At the ML-DFT (r2SCAN) level, PdCu<sub>3</sub>H in R3m shows a bulk modulus B<sub>0</sub> of 163 GPa.
According to ML-DFT (r2SCAN), Ba<sub>3</sub>SrCa<sub>4</sub>Sn<sub>4</sub> in P-1 has a bulk modulus B<sub>0</sub> of 27.6 GPa.
At the ML-DFT (r2SCAN) level, AuRh<sub>5</sub>Ga<sub>4</sub> in P4/mmm shows a bulk modulus B<sub>0</sub> of 206 GPa.
According to ML-DFT (r2SCAN), Sc<sub>16</sub>Mn<sub>4</sub>Ru<sub>5</sub>Pt<sub>15</sub> in Fm-3m has a bulk modulus B<sub>0</sub> of 155 GPa.